Estimates from a network trained on simulations for known or invented materials (not first-principles results):

Within ML-r2SCAN meta-GGA, rhombohedral NaPuSeTe in R3m is found to have a hole mass of 1.08 m_e.
rhombohedral CaTcF₆ in R3̄m was studied in ML-r2SCAN meta-GGA, where its hole mass equals 12.8 m_e.
monoclinic NaInCl₄ in P2/c was studied in ML-r2SCAN+rVV10, where its hole mass equals 4.7 m_e.
monoclinic BiS₂ in P2₁/c was studied in ML-r2SCAN meta-GGA, where its hole mass equals 0.60 m_e.